# Output of a DFT surrogate

Task: estimate the ML-r²SCAN result for MgZrTa (space group Cmme).
Answer: formation energy from the elements 0.04 eV atom⁻¹

Q: What does ML-r²SCAN give for CuScO (space group C2/m)?
A: The formation energy from the elements is -2.13 eV atom⁻¹.

Q: What does ML-r²SCAN give for BaZn2CrN4 (space group I-4)?
A: The formation energy from the elements is -0.47 eV atom⁻¹.

Q: What does ML-r2SCAN+rVV10 give for CsKAg₂Br₄ (space group P1)?
A: The formation energy from the elements is -1.18 eV atom⁻¹.